Ca<sub>2</sub>TaMnAgO<sub>7</sub> (No. 61) | ML-r2SCAN and HSE06 | high-frequency dielectric constant: 5.38
SrZn<sub>2</sub>F<sub>6</sub> (No. 12) | ML-r2SCAN meta-GGA | high-frequency dielectric constant: 2.15
CdPdTeO<sub>6</sub> (No. 163) | ML-r2SCAN meta-GGA | high-frequency dielectric constant: 5.49
NaV<sub>2</sub>O<sub>5</sub> (No. 12) | ML-r2SCAN meta-GGA | high-frequency dielectric constant: 5.09
Li4CuNi3(PO4)4 (Pm) | ML-r2SCAN+U and HSE06 | high-frequency dielectric constant: 2.98
C11H9BrN2O2 (P-1) | ML-r2SCAN and r2SCAN+rVV10 | high-frequency dielectric constant: 3.15
SrSiAg<sub>2</sub>TeSe<sub>6</sub> (No. 121) | ML-r2SCAN meta-GGA | electronic dielectric permittivity ε<sub>el</sub> (r2SCAN meta-GGA): 9.4
Bi2AsPSe6 (P-1) | ML-r2SCAN meta-GGA | electronic dielectric permittivity ε<sub>el</sub> (r2SCAN meta-GGA): 11.1
Mg3GeSi2O9 (P-1) | ML-r2SCAN meta-GGA | high-frequency dielectric constant: 2.82
SrY<sub>2</sub>MgO<sub>5</sub> (No. 62) | ML-HSE06 hybrid DFT | high-frequency dielectric constant: 3.66
Rb<sub>2</sub>Be<sub>3</sub>S<sub>4</sub> (No. 72) | ML-r2SCAN and r2SCAN+rVV10 | high-frequency dielectric constant: 3.92
Y<sub>3</sub>Au<sub>3</sub>Bi<sub>4</sub> (No. 220) | ML-r2SCAN meta-GGA | electronic dielectric permittivity ε<sub>el</sub> (r2SCAN meta-GGA): 28.1
K<sub>14</sub>U<sub>7</sub>MoBr<sub>42</sub>F<sub>3</sub> (No. 189) | ML-HSE06 hybrid DFT | high-frequency dielectric constant: 3.21
TlBF4 (Pnma) | ML-r2SCAN meta-GGA | electronic dielectric permittivity ε<sub>el</sub> (r2SCAN meta-GGA): 2.35
CuAsP<sub>2</sub>Se<sub>6</sub> (No. 148) | ML-HSE06, on the structure from r2SCAN+rVV10 | ion-clamped dielectric constant from the HSE06 hybrid functional: 9.5
Y<sub>4</sub>N<sub>2</sub>Te<sub>2</sub>S (No. 12) | ML-HSE06 hybrid DFT | high-frequency dielectric constant: 7.03
MgCl2·H2O (Pnma) | ML-HSE06 hybrid DFT | high-frequency dielectric constant: 2.54
AgSc(SeO<sub>4</sub>)<sub>2</sub> (No. 12) | ML-r2SCAN meta-GGA | high-frequency dielectric constant: 3.20
ZnFe<sub>2</sub>CoP<sub>2</sub>O<sub>10</sub> (No. 62) | ML-HSE06 hybrid DFT | high-frequency dielectric constant: 3.51
SbAsSeP2 (P21) | ML-r2SCAN meta-GGA | electronic dielectric permittivity ε<sub>el</sub> (r2SCAN meta-GGA): 11.3
RbLuCdTe<sub>3</sub> (No. 63) | ML-HSE06 hybrid DFT | high-frequency dielectric constant: 6.11
Ba<sub>3</sub>Gd(BO<sub>3</sub>)<sub>3</sub> (No. 148) | ML-r2SCAN meta-GGA | high-frequency dielectric constant: 3.23
Zn3In2Te6 (Cm) | ML-r2SCAN meta-GGA | electronic dielectric permittivity ε<sub>el</sub> (r2SCAN meta-GGA): 8.5
KLi<sub>2</sub>Bi<sub>3</sub>Se<sub>6</sub> (No. 12) | ML-r2SCAN+rVV10 and PBEsol+U | high-frequency dielectric constant: 11.7
Ba10Sr4MgMoO18 (P1) | ML-r2SCAN meta-GGA | high-frequency dielectric constant: 3.89
CsBaRhH<sub>6</sub> (No. 216) | ML-r2SCAN and r2SCAN+rVV10 | high-frequency dielectric constant: 3.47
BaCu2OS4 (C2221) | ML-HSE06 hybrid DFT | high-frequency dielectric constant: 6.02
Rb<sub>4</sub>ThMo<sub>4</sub>O<sub>16</sub> (No. 15) | ML-r2SCAN meta-GGA | electronic dielectric permittivity ε<sub>el</sub> (r2SCAN meta-GGA): 3.06
Ca<sub>5</sub>Pt<sub>3</sub>Ge<sub>6</sub>SiTeO<sub>28</sub> (No. 6) | ML-r2SCAN meta-GGA | electronic dielectric permittivity ε<sub>el</sub> (r2SCAN meta-GGA): 4.58
SrMgO<sub>2</sub> (No. 152) | ML-r2SCAN+U and HSE06 | high-frequency dielectric constant: 2.99
CaCdZn<sub>2</sub>S<sub>4</sub> (No. 121) | ML-HSE06 hybrid DFT | high-frequency dielectric constant: 4.73
Ca<sub>16</sub>SbTe<sub>4</sub>P<sub>3</sub>N<sub>4</sub> (No. 15) | ML-HSE06 hybrid DFT | high-frequency dielectric constant: 6.68